Values estimated by a neural network for possibly hypothetical materials:

Within ML-r2SCAN+rVV10 with HSE06 band edges, the Al-terminated LiAlO$_2$(101) (γ-LiAlO2 structure)–CuZn(110) interface is found to have an n-type barrier height of 3.1 eV.
Within ML-r2SCAN+rVV10 with HSE06 band edges, Tl(0001) on CaTiO3(001) (orthorhombic perovskite structure) is found to have an n-type barrier height of 0.3 eV.
Within ML-r2SCAN+rVV10 with HSE06 band edges, the LiF(001) (rock salt structure)–Os(0001) interface is found to have an n-type barrier height of 6.6 eV.
the Bi$_2$O$_3$($\bar{1}$01) (bismite structure)–In(101) interface was studied in ML-r2SCAN+rVV10 with HSE06 band edges, where its n-type barrier height equals 1.2 eV.
the BaO(110) (rock salt structure)–V(110) interface was studied in ML-r2SCAN+rVV10 with HSE06 band edges, where its n-type barrier height equals -0.2 eV.
the HfO$_2$(210) (polar orthorhombic hafnia structure)–TiN(001) interface was studied in ML-r2SCAN+rVV10 with HSE06 band edges, where its n-type barrier height equals 1.8 eV.
the TeO$_2$(101) (paratellurite structure)–Cr(110) interface was studied in ML-r2SCAN+rVV10 with HSE06 band edges, where its n-type barrier height equals 1.6 eV.
Within ML-r2SCAN+rVV10 with HSE06 band edges, the In$_2$O$_3$(110) (bixbyite structure)–La(111) interface is found to have an n-type barrier height of -0.6 eV.